ML estimates for materials that may not exist

ML-r2SCAN+rVV10 with HSE06 band edges gives Cmc21 Sr2Nb2O7(010) on P-3m1 Ge2As2Te5(0001) a valence band offset ΔE$_v$ (positive if lower in Ge$_2$As$_2$Te$_5$) of -2.76 eV.
ML-RPBE predicts that the (103) surface of SrPd2Ge2 (space group I4/mmm) has a RPBE-calculated adsorption energy E$_{ads}$ for CO of -0.47 eV.